Within ML-HSE06, the (10-10) surface of K3AsO4 in P63 (from the bulk band edges) is found to have a CBM depth below vacuum of 0.28 eV. Within ML-r2SCAN, Ta3CoB3 in Cmcm is found to have a density of states at the Fermi level of 0.359 per eV per atom. Ca3MgRhRu2Zn2 in Amm2 was studied in ML-r2SCAN, where its density equals 5.40 g cm⁻³. GdCr2VO6 in R3 was studied in ML-r²SCAN+U and HSE06, where its maximum e_33 over all directions equals 0.78 C m⁻². LaTiF7 in P21 was studied in ML-r²SCAN shifted to the HSE06 gap, where its birefringence at 589 nm equals 0.0201. Sc3Al2Ir in Cmmm was studied in ML-r2SCAN, where its −ε′/ε″ (633 nm) equals 0.05. monoclinic InSbAs2F18 in C2/m was studied in ML-r²SCAN+rVV10, where its DFT+SOC formation energy equals -2.40 eV per atom. Within ML-r2SCAN, Fe8CuAl7 in Pbcm is found to have a cohesive energy per atom of 4.34 eV per atom.